Estimates only: a machine-learned model predicted what each named method would give, and no value below is a calculation or measurement. Some random noise has been added.

The predicted binding energy of the added interstitial for interstitial W added to a vacancy decorated with one Zn on adjacent substitutional sites in diamond-cubic germanium (Fd3̄m, no. 227) (remark: all defects neutral), using estimated HSE06, is 2.6 eV.
The association energy (positive if bound) for neutral pair from neutral constituents for the Pt_i–Cr_Si complex in zinc-blende Si0.5Ge0.5 (an ordered alloy), according to estimated HSE06, is about 1.8 eV.
Evaluating the neutral-interstitial binding energy for the B interstitial held at a vacant site bordered by one Ga in substitutional positions in diamond-cubic Ge (Fd-3m) with estimated HSE06 gives about 5.7 eV.
Q: What is the estimated HSE06 E_bind (neutral pair from neutral constituents, positive means attraction) for the Hf_i-Co_i complex in zinc blende GeSi (long-range-ordered alloy)? A: 1.66 eV.
Evaluating the binding energy of the complex (positive = bound) for neutral pair from neutral constituents for the F-Nb pair (F_Si–Nb_Si) in Si-I with estimated HSE06 gives 3.12 eV.
We report the estimated HSE06 overall binding energy for a vacant site bordered by two S and two Te in substitutional positions in diamond cubic Si (Fd-3m) (remark: all defects neutral) as 11.1 eV.
In this work, the E_bind (positive if bound) for neutral pair from neutral constituents for Se on Si's site next to Te on Si's site in diamond cubic Si (Fd-3m) at the estimated HSE06 level is 2.2 eV.
Here the binding energy (positive if they attract) (between neutral defects) for the (C_i + Al_Si) complex in zinc-blende SiGe (F-43m, modeled as an ordered alloy) is given by estimated HSE06 as about 1.1 eV.
For the vacancy-centred SbGa3V cluster in diamond-cubic Ge (Fd-3m), the overall cluster binding energy (all species neutral, positive when more stable than the fully separated parts) expected from estimated HSE06 is 3.6 eV.
Here the pair binding energy for neutral pair from neutral constituents (> 0 is attractive) for Cl on Si's site next to Co on Si's site in diamond cubic Si (Fd-3m) is given by estimated HSE06 as 2.03 eV.
Density functional theory with estimated HSE06 puts the interstitial trapping energy for the Zn_i defect trapped by a vacant site bordered by three Si in substitutional positions in α-germanium (remark: all defects neutral) at 4.7 eV.
For the binding energy of the complex (neutral pair from neutral constituents, isolated defects minus complex) for the complex formed by a Ge vacancy and an Al dopant on a Ge site (V_Ge–Al_Ge) in zinc-blende Si₀.₅Ge₀.₅ (chemically ordered alloy), the estimated HSE06 value is 1.3 eV.
This section concerns Bi on Si's site next to Na on Ge's site in zinc-blende SiGe (F-43m, an ordered alloy), whose E_bind for neutral pair from neutral constituents (energy released on pairing) in estimated HSE06 is 2.2 eV.
[estimated HSE06] The pair binding energy (> 0 is attractive) for neutral defects for a pair made of zirconium substituting for silicon and carbon in an interstitial position (Zr_Si–C_i) in zincblende Si0.5Ge0.5 (F-43m, modeled as an ordered alloy) is about 2.0 eV.
